Crystal, Symmetry, Functional, Remark, Result
orthorhombic PbGa2Br4, Cmmm, ML-r2SCAN + spin-orbit coupling, -, spin-orbit-induced spin splitting in the valence band 0.0 meV
cubic ScZrRhCu, F-43m, ML-r²SCAN, -, v_m 2.6 km s⁻¹
rhombohedral ScC2TaO8, R3c, ML-r²SCAN, -, maximum energy harvesting figure of merit 1.4 GPa
orthorhombic La3PtGe3, Imm2, ML-r²SCAN, -, elastic constant C13 49 GPa
Cu(111)/Mo2N(100) interface, -, ML-r2SCAN+rVV10, this method failed a lab check, work of adhesion (limited to the metal's work of cohesion) 3.1 J m-2
BaCaNi(PO4)2, P-1, ML-r2SCAN+U, -, elastic constant C33 126 GPa
monoclinic Ag2ReBr4F2, C2/m, ML-r2SCAN+rVV10, -, electron effective mass along c 7 mₑ
Na2YPuO6, P21, ML-r2SCAN+U, -, highest magnetic moment on any atom 1.2 μ_B